Estimated by a model fitted to DFT

{"formula": "4H-SiC", "sg": "P63mc", "case": "complex of the F_i defect and interstitial Co at nearest-neighbour separation", "xc": "ML-estimated HSE06", "binding energy (positive if they attract) (Fermi level at mid-gap) [eV]": 0.95}
{"formula": "InGaZnO4", "sg": "P2/m", "case": "complex of Ag on the Zn site and In in place of one Ga atom, an ordered alloy", "xc": "ML-HSE06", "reaction energy gain for Ag_Zn(0) + In_Ga(0) → Ag_Zn–In_Ga(0) [eV]": 0.03}
{"formula": "2H-WSe2", "case": "substitutional S on the Se sublattice next to a vacancy on the Se site", "xc": "ML-HSE06", "binding energy of the pair in charge state -1 [eV]": 0.1}
{"formula": "monoclinic HfO2", "case": "boron replacing a hafnium atom next to a S_O substitution", "xc": "ML-HSE06", "binding energy of the neutral pair [eV]": 3.03}
{"formula": "tetragonal SrTiO3", "sg": "I4/mcm", "case": "Li substituting for Sr paired with Mo substituting for Sr at nearest-neighbour distance", "xc": "ML-HSE06", "remark": "shallow levels aren't counted", "location of ε(+2/+1) above the valence band edge [eV]": 1.71}
{"formula": "alpha-Al2O3", "sg": "R-3c", "case": "single N interstitial in the first coordination shell of Na at a site normally held by Al", "xc": "ML-HSE06", "remark": "shallow levels aren't counted", "ε(+3/+2) above the valence band maximum [eV]": 0.23}
{"formula": "Si", "case": "Si-vacancy-assisted migration of Si-site vanadium, q=+1", "xc": "ML-estimated DFT-HSE06", "migration barrier [eV]": 1.58}
{"formula": "fcc Au", "case": "Cl_Au-V_Au pair", "xc": "surrogate r2SCAN", "migration enthalpy [eV]": 0.44}
{"formula": "GaN", "sg": "P63mc", "case": "Mo(i) in charge state +4, wurtzite", "xc": "estimated r2SCAN", "activation energy for migration [eV]": 1.72}
{"formula": "LiTaO3", "case": "interstitial In atom [+3], rhombohedral", "xc": "ML-predicted HSE06", "migration enthalpy [eV]": 2.04}
{"formula": "rhombohedral LaAlO3", "case": "one N atom in place of a host O atom and the Ta_La substitutional defect on neighbouring sites", "xc": "ML-HSE06", "pair binding energy at total charge -1 [eV]": 0.46}
{"formula": "ZnSe", "sg": "F-43m", "case": "diffusing Ta interstitials in charge state +2, zinc-blende", "xc": "ML-HSE06", "migration barrier [eV]": 1.36}
{"formula": "SiGe", "sg": "F-43m", "case": "Sr migration by the interstitial mechanism, ordered zinc-blende, charge +2", "xc": "ML-estimated r2SCAN", "migration barrier [eV]": 1.63}
{"formula": "bixbyite Sc2O3", "case": "complex of substitutional Y on the Sc sublattice and Zn substituting for Sc", "xc": "ML-HSE06", "remark": "shallow levels aren't counted", "transition level below conduction band (0/-1) [eV]": 4.63}
{"formula": "GaSb", "sg": "F-43m", "case": "vanadium migration by the interstitial mechanism, zinc-blende, charge +1", "xc": "ML-estimated r2SCAN", "migration barrier [eV]": 0.9}
{"formula": "HfZrO4", "sg": "Pc", "case": "O-on-Hf substitution next to one Cd atom in place of a host Zr atom, an ordered alloy", "xc": "ML-predicted HSE06", "remark": "shallow levels aren't counted", "ε(0/-1) above the valence band maximum [eV]": 1.46}
{"formula": "low quartz (SiO2)", "case": "1NN complex of Lu occupying one Si site with the Ga_Si substitutional defect", "xc": "estimated HSE06", "charge-neutral pair binding energy [eV]": 1.05}
{"formula": "h-BN", "case": "Na on B's site next to Y on B's site", "xc": "ML-estimated HSE06", "remark": "shallow levels aren't counted", "transition level above valence band (-1/-2) [eV]": 3.22}
{"formula": "bixbyite In2O3", "case": "complex of Ba at a site normally held by In and Zr at a site normally held by In at nearest-neighbour separation", "xc": "estimated HSE06", "remark": "shallow levels aren't counted", "thermodynamic charge transition level (+1/0) from the valence band [eV]": 0.51}
{"formula": "ZnTe", "sg": "F-43m", "case": "Re migration by the vacancy mechanism, zinc-blende, on Zn's site, paired with a vacancy of Zn, charge -1", "xc": "surrogate r2SCAN", "activation energy for migration [eV]": 1.8}
{"formula": "rutile SnO2", "case": "Br on interstitial sites in charge state +1", "xc": "ML-estimated r2SCAN", "migration barrier [eV]": 0.51}
{"formula": "A-La2O3", "case": "substitutional Br on the O site adjacent to the Ca-on-La substitution", "xc": "estimated HSE06", "binding energy (positive if they attract) (Br_O(-1) + Ca_La(-1) → Br_O–Ca_La(-2)) [eV]": 0.39}
{"formula": "InGaAs2", "case": "Ni interstitial with charge +2, ordered zinc-blende", "xc": "ML-estimated r2SCAN", "kinetic barrier to long-range diffusion [eV]": 0.56}
{"formula": "zinc-blende ZnS", "case": "Ga on the Zn site next to Zr at a Zn site", "xc": "surrogate HSE06", "remark": "shallow levels aren't counted", "+3/+1 ionization level above the VBM [eV]": 1.84}